- trigonal Cs3Ba2HgF9 (P-3m1): ML-r2SCAN with spin–orbit coupling VB spin splitting 0.00 meV
- AlFeRu14 (P4/mmm): ML-r2SCAN meta-GGA largest atomic magnetic moment 3.01 μ_B